ML-RPBE predicts that the (001) surface of ZrTi2InB (P4/mmm) has a RPBE ΔE_ads(*N) of -2.81 eV.
ML-r²SCAN+rVV10 gives a cubic CoAl (110)/TiO2 (100) (P42/mnm) junction, fit 3 (remark: this method failed a lab check) a work of separation of 1.23 J m-2.
ML-r²SCAN, quasi-harmonic to first order predicts that Zr12Ga7SnMo4 (P-1) has an average linear CTE at 300 K (r2SCAN) of 8.2 ×10⁻⁶ K⁻¹.
ML-DFT-HSE06 gives Cs4Cu2Cd5S8 (C2) a predicted bandgap energy of 2.64 eV.
ML-DFT-r2SCAN gives the (112) surface of ScHfNi (Pnma) a work function Φ of 3.78 eV.
ML-DFT-r2SCAN gives the Co/AlN (10-10) interface a specific interfacial energy of 3.41 J m-2.
ML-DFT-r2SCAN predicts that the (20-21) surface of GaPO4 (P6222) (from the bulk band edges) has an IP of 8.92 eV.
ML-DFT-r2SCAN gives Ti2Pd2AlSb (I-42d) a ΔHf of -0.68 eV atom⁻¹.
an ML model of the study of a defect (r²SCAN+rVV10, against HSE06's band edges) gives the point defect Br_i in HgZnAsCl (Pmma) (remark: further charges may be stable) a mid-gap defect formation energy in the most favourable chemical-potential limit of 1.70 eV.
ML-r²SCAN with HSE06 band edges gives the point defect Ac_i in Li3AcSb2 (P-3m1) (remark: further charges may be stable) a (+1/0) defect level above the top of the valence band of 0.41 eV.
ML-DFT-r2SCAN predicts that a largely disordered Zr gate on ZrO2, interfacial oxygen 7 nm⁻² (remark: a learned potential made the glass; this method failed a lab check) has a WF_eff of 3.50 eV.
ML-r²SCAN+rVV10 predicts that double-layer Sc2TeH2 (remark: this method failed a lab check) has a work of separation of 0.394 J m-2.
ML-r²SCAN+rVV10 predicts that the (311) surface of Mg3BeZn4Te8 (P222) (from the bulk band edges) has an IP of 5.61 eV.
ML-DFT-r2SCAN predicts that the (01-12) surface of K2Eu(CO3)2 (R-3m) has an IP of 1.61 eV.
ML-r²SCAN with HSE06 band edges predicts that the MgCu2/GaAs (001) interface (remark: this method failed a lab check) has an Ec − EF at the interface of 0.48 eV.
ML-r²SCAN+rVV10 with HSE06 band edges gives tetragonal Nb5Se4 (110) on rhombohedral MgPSe3 (0001) (remark: this method failed a lab check) an Ec − EF at the interface of 0.65 eV.
ML-r²SCAN+rVV10 predicts that amorphous zirconium hafnium yttrium oxynitride (Zr0.59Hf0.27Y0.14O1.006N0.616) (remark: a learned potential made the glass) has a per-atom formation energy of -2.91 eV atom⁻¹.
ML-DFT-r2SCAN gives a MnSi gate on ZrO2, interfacial oxygen 7 nm⁻² (remark: a learned potential made the glass) an unrelaxed W_sep of 2.98 J m-2.
ML-r²SCAN+rVV10 with HSE06 band edges predicts that Pm-3m FeRh(110) on Pn-3m Ag2O(110) (remark: this method failed a lab check) has an Ec − EF at the interface of 0.14 eV.
ML-HSE06 + SOC predicts that the In0.5Ga0.5Sb/In0.75Al0.25Sb heterojunction, coherently strained to (001)-oriented In0.75Al0.25Sb (remark: this method failed a lab check) has a conduction band lineup (In0.75Al0.25Sb measured from In0.5Ga0.5Sb) of 0.34 eV.
ML-DFT-r2SCAN predicts that La2Gd3Al2Ni3Ge13 (I4/mmm) has a plasma frequency of 2.80 eV.
ML-DFT-r2SCAN predicts that a-Hf0.96Al0.04Ox (remark: a learned potential made the glass) has a static relative permittivity of 18.9.
ML-r²SCAN+rVV10 predicts that monolayer h-BN/Ag (110) has an unrelaxed work of adhesion of 0.39 J m-2.
ML-DFT-r2SCAN predicts that CoZn2In6 (I4/mmm) has a predicted bandgap energy of 0.00 eV.